Estimates for ideal, clean interfaces

surrogate r2SCAN+rVV10 gives the SrNbO₃ (100)/LaCuOS (102) interface (remark: this method failed a lab check: work of separation) a work of separation of 1.47 J/m². surrogate r2SCAN+rVV10 predicts that the ScB₂ (0001)/HoRh (111) interface has a work of separation of 4.69 J/m².